Output of a DFT surrogate (not simulated directly).

* crystalline MoTa gate electrode on a-Al2O3, with 2 O/nm² at the interface: ML-DFT (r2SCAN) (remark: a learned potential made the glass) unrelaxed work of adhesion 2.28 J/m²
* crystalline InNb on amorphous HfO2: ML-DFT (r2SCAN) (remark: a learned potential made the glass) unrelaxed work of adhesion 1.46 J/m²
* crystalline HfTi gate electrode on a-Al2O3: ML-DFT (r2SCAN) (remark: a learned potential made the glass) unrelaxed work of adhesion 4.25 J/m²
* largely disordered Cd gate electrode on a-ZrO2: ML-DFT (r2SCAN) (remark: a learned potential made the glass) unrelaxed work of adhesion 0.47 J/m²
* W3Rh gate electrode on a-HfO2, with 2 O/nm² at the interface: ML-DFT (r2SCAN) (remark: a learned potential made the glass) unrelaxed work of adhesion 2.97 J/m²
* NbRe gate electrode on a-Al2O3, with 4.5 O/nm² at the interface: ML-DFT (r2SCAN) (remark: a learned potential made the glass) unrelaxed work of adhesion 2.51 J/m²
* GaV gate electrode on a-Al2O3, with 2 O/nm² at the interface: ML-DFT (r2SCAN) (remark: a learned potential made the glass) unrelaxed work of adhesion 1.37 J/m²
* crystalline RuV gate electrode on a-SiO2: ML-DFT (r2SCAN) (remark: a learned potential made the glass) unrelaxed work of adhesion 1.95 J/m²
* Hf3In gate electrode on a-ZrO2: ML-DFT (r2SCAN) (remark: a learned potential made the glass) unrelaxed work of adhesion 3.45 J/m²
* crystalline Ti3AlN4 gate electrode on a-HfSiO4: ML-DFT (r2SCAN) (remark: a learned potential made the glass) unrelaxed work of adhesion 1.23 J/m²
* crystalline Ru3Ti on amorphous Al2O3: ML-DFT (r2SCAN) (remark: a learned potential made the glass) unrelaxed work of adhesion 2.64 J/m²
* Nb3Sn gate electrode on a-HfSiO4: ML-DFT (r2SCAN) (remark: a learned potential made the glass) unrelaxed work of adhesion 0.75 J/m²
* Ba3Rh gate electrode on a-ZrO2: ML-DFT (r2SCAN) (remark: a learned potential made the glass) unrelaxed work of adhesion 2.61 J/m²
* crystalline Zr3HfN4 gate electrode on a-Al2O3, with 2 O/nm² at the interface: ML-DFT (r2SCAN) (remark: a learned potential made the glass) unrelaxed work of adhesion 3.43 J/m²
* V3Y on amorphous ZrO2: ML-DFT (r2SCAN) (remark: a learned potential made the glass) unrelaxed work of adhesion 4.02 J/m²
* largely disordered Sc3Ir gate electrode on a-ZrO2: ML-DFT (r2SCAN) (remark: a learned potential made the glass) unrelaxed work of adhesion 4.82 J/m²
* Ta3W on amorphous ZrO2 with 7 O/nm² between them: ML-DFT (r2SCAN) (remark: a learned potential made the glass) unrelaxed work of adhesion 3.18 J/m²
* Fe3Hf gate electrode on a-HfO2: ML-DFT (r2SCAN) (remark: a learned potential made the glass) unrelaxed work of adhesion 3.25 J/m²
* TiZr gate electrode on a-HfO2, with 7 O/nm² at the interface: ML-DFT (r2SCAN) (remark: a learned potential made the glass) unrelaxed work of adhesion 3.39 J/m²
* Ti3W gate electrode on a-Al2O3: ML-DFT (r2SCAN) (remark: a learned potential made the glass) unrelaxed work of adhesion 3.76 J/m²
* OsW gate electrode on a-Al2O3: ML-DFT (r2SCAN) (remark: a learned potential made the glass) unrelaxed work of adhesion 2.37 J/m²
* Cr3V on amorphous Al2O3: ML-DFT (r2SCAN) (remark: a learned potential made the glass) unrelaxed work of adhesion 2.68 J/m²
* Ru3Ga gate electrode on a-Al2O3: ML-DFT (r2SCAN) (remark: a learned potential made the glass) unrelaxed work of adhesion 1.19 J/m²
* La3Pb gate electrode on a-SiO2: ML-DFT (r2SCAN) (remark: a learned potential made the glass) unrelaxed work of adhesion 2.39 J/m²
* HfW gate electrode on a-HfO2: ML-DFT (r2SCAN) (remark: a learned potential made the glass) unrelaxed work of adhesion 3.71 J/m²
* Lu on amorphous ZrO2: ML-DFT (r2SCAN) (remark: a learned potential made the glass) unrelaxed work of adhesion 5.23 J/m²
* Sr3Co on amorphous SiO2: ML-DFT (r2SCAN) (remark: a learned potential made the glass) unrelaxed work of adhesion 2.66 J/m²
* MnPd gate electrode on a-ZrO2: ML-DFT (r2SCAN) (remark: a learned potential made the glass) unrelaxed work of adhesion 1.52 J/m²
* AgCo gate electrode on a-ZrO2: ML-DFT (r2SCAN) (remark: a learned potential made the glass) unrelaxed work of adhesion 0.51 J/m²
* largely disordered BaW gate electrode on a-Al2O3, with 2 O/nm² at the interface: ML-DFT (r2SCAN) (remark: a learned potential made the glass) unrelaxed work of adhesion 2.52 J/m²
* Zn3Al gate electrode on a-Al2O3, with 2 O/nm² at the interface: ML-DFT (r2SCAN) (remark: a learned potential made the glass) unrelaxed work of adhesion 2.00 J/m²
* crystalline Ni3Al gate electrode on a-ZrO2: ML-DFT (r2SCAN) (remark: a learned potential made the glass) unrelaxed work of adhesion 1.83 J/m²